Estimates, from a fitted model

# ML-estimated fundamental gap [eV]; ML-estimated bulk modulus [GPa]; ML-estimated rigidity modulus [GPa]; ML-estimated thermal conductivity [W/mK]
I12 K26 O15 Ti4 | 3.47 22.3 10.9 0.9
KGe2BiS6 | 2.09 24.4 14.0 0.76
Bi2Te1.3S1.7 (R-3m) | 0.29 41.5 19.9 1.0
H2 Hf1 O1 | 3.21 135 74 7.2
ZnSi$_{0.3}$Ag$_2$Ge$_{0.7}$S$_4$ | 2.67 64 21.1 0.53
As2 S7 Sn3 | 1.78 23.9 14.9 1.2
NaGa3Se5 | 2.80 29.4 14.2 1.4
BPb$_6$Br$_{0.75}$Cl$_{0.25}$O$_7$ | 2.90 37.6 17.7 0.78
potassium iron oxide KFe$_5$O$_8$ | 1.96 146 53 5.6
Na2Hg(GeSe3)2 | 2.19 23.4 10.6 0.63
potassium sodium manganese antimonide K$_{0.6}$Na$_{1.4}$MnSb$_3$ | 0.45 22.2 11.1 1.1
Ge1 P4 Sn1 Zn2 | 1.83 76 45.7 11
potassium dysprosium manganese selenide KDyMnSe$_3$ | 1.98 32.0 16.9 1.4
Ba$_{0.8}$Zn$_{0.2}$La$_2$NiO$_5$ (Immm) | 2.53 116 60 2.1
B2 Ca2 S5 | 3.48 41.8 20.6 2.3
lithium aluminum gallium oxide LiAl$_{0.2}$Ga$_{0.8}$O$_2$ | 5.68 92 49.5 8